| crystal | space group | method | remark | result |
|---|---|---|---|---|
| Ta₂Ni₃Zn(101̄2) slab | P6₃/mmc | ML-RPBE | - | adsorption energy of S by RPBE -2.61 eV |
| IrSn/CdTe(001) contact | - | ML-r2SCAN with HSE06 band edges | this method failed a lab check | electron barrier 0.40 eV |